Machine-learning estimates, not calculations

Formula & Functional & Remark & Work of separation [J/m²] \\
\hline
Pd(110)/RbYS2(0001) & ML-predicted r²SCAN+rVV10 & this method failed a lab check: work of separation & 0.38 \\
Rh(110)/ZrW2(110) & ML-predicted r²SCAN+rVV10 & - & 6.72 \\
I-4 Zr3Te(110) on P63/mmc Os(10-11) & ML-predicted r²SCAN+rVV10 & - & 5.44 \\
ThOS(001)/AlP(100) & ML-predicted r²SCAN+rVV10 & - & 1.06 \\